Machine-learning estimates, not calculations

Crystal; Method; Remark; Result
film of cubic Laves phase LuIr2(110) on trigonal TiSe2(0001); estimated r²SCAN+rVV10; -; work of separation per unit area 1.73 J/m2
Fe(110) on Sr-ended SrZrO3(010) (orthorhombic perovskite structure); estimated r²SCAN+rVV10; this method failed a lab check: a work of adhesion's change between two substrates; interface separation energy 1.4 J/m2
Pnma BaCl2(001) on Pnma Ca2Si(001); estimated r²SCAN+rVV10; -; work of separation per unit area 1 J/m2
Pm-3m TiRu(100) on I41md NbAs(001); estimated r²SCAN+rVV10; -; work of separation per unit area 4.52 J/m2
film of cubic ScPd3(100) on rhombohedral B13C2(0001); estimated r²SCAN+rVV10; -; work of separation per unit area 3.75 J/m2
film of cubic PtSn2(111) on tetragonal CuAlSe2(110); estimated r²SCAN+rVV10; this method failed a lab check: work of separation; work of separation per unit area 0.6 J/m2
Pm-3m RuAl(110) on P4/mbm Nb3Si2(110); estimated r²SCAN+rVV10; -; work of separation per unit area 4.59 J/m2
film of D03 LaMg3(100) on cubic BaS(100); estimated r²SCAN+rVV10; this method failed a lab check: work of separation; work of separation per unit area 0.64 J/m2
I4/mmm VNi3(112) on P3112 V6C5(0001); estimated r²SCAN+rVV10; -; work of separation per unit area 5.64 J/m2
Pm-3m PdCu3(110) on Pnnm RuSb2(110); estimated r²SCAN+rVV10; this method failed a lab check: work of separation; work of separation per unit area 2.52 J/m2
film of body-centered cubic Na(110) on hexagonal LaZn5(0001); estimated r²SCAN+rVV10; -; work of separation per unit area 1.23 J/m2
film of cubic Mo3Si(100) on polar orthorhombic ZrO2(110); estimated r²SCAN+rVV10; this method failed a lab check: work of separation; work of separation per unit area 2.39 J/m2
film of orthorhombic CrB(010) on rhombohedral MgCN2(11-20); estimated r²SCAN+rVV10; this method failed a lab check: work of separation; work of separation per unit area 1.52 J/m2
film of orthorhombic SrCaGe(100) on hexagonal perovskite Ba5Ta4O15(0001); estimated r²SCAN+rVV10; -; work of separation per unit area 1.07 J/m2
Sc(0001) in contact with NbB(111); estimated r²SCAN+rVV10; this method has passed no lab check, and failed one on pairs that react; interface separation energy 3.95 J/m2
Pb(001) in contact with ZnF2(110); estimated r²SCAN+rVV10; this method failed a lab check: a work of adhesion's change between two substrates; interface separation energy 0.44 J/m2
film of body-centered cubic K(110) on cubic Si(111); estimated r²SCAN+rVV10; this method failed a lab check: work of separation; work of separation per unit area 1.32 J/m2
film of cubic HfC(100) on orthorhombic Ca3SiO(100); estimated r²SCAN+rVV10; this method failed a lab check: work of separation; work of separation per unit area 1.03 J/m2
film of full-Heusler Co2FeAl(111) on monoclinic BiSe2(10-1); estimated r²SCAN+rVV10; this method failed a lab check: work of separation; work of separation per unit area 2.94 J/m2
film of tetragonal TaP(001) on hexagonal Ti2GaC(0001); estimated r²SCAN+rVV10; -; work of separation per unit area 4.72 J/m2
film of hexagonal MgB2(10-11) on hexagonal YCu5(11-21); estimated r²SCAN+rVV10; -; work of separation per unit area 2.77 J/m2
film of orthorhombic NiGe(011) on hexagonal Pt2Ge(10-10); estimated r²SCAN+rVV10; -; work of separation per unit area 2.6 J/m2
film of α-Co2Si(001) on tetragonal TaRu(110); estimated r²SCAN+rVV10; -; work of separation per unit area 4.57 J/m2
film of cubic HfN(100) on monoclinic ScNbO4(010); estimated r²SCAN+rVV10; this method failed a lab check: work of separation; work of separation per unit area 1.83 J/m2